ML estimates for materials that may not exist (not calculations).

Y3RhAl3SnSi (Cm, monoclinic)
functional: ML-r²SCAN
plasma energy ħω_p: 2.90 eV

Ni2Pd9Al (P4/mmm, tetragonal)
functional: ML-r²SCAN
plasma energy ħω_p: 4.27 eV

ordered Sr0.2Ba0.8Cu (P4/mmm, tetragonal)
functional: ML-r²SCAN
plasma energy ħω_p: 3.96 eV

MgRuPtAl (F-43m, cubic)
functional: ML-r²SCAN
plasma energy ħω_p: 6.19 eV

LaRuC (Fmmm, orthorhombic)
functional: ML-r2SCAN+rVV10
plasma energy ħω_p: 3.65 eV

MgRuPtSn (F-43m)
functional: ML-r²SCAN
plasma energy ħω_p: 4.31 eV

CaLaZn2 (Cmcm, orthorhombic)
functional: ML-r²SCAN
plasma energy ħω_p: 3.08 eV

Th2Ni2Ir2ZnAl (P-4m2)
functional: ML-r²SCAN
plasma energy ħω_p: 4.17 eV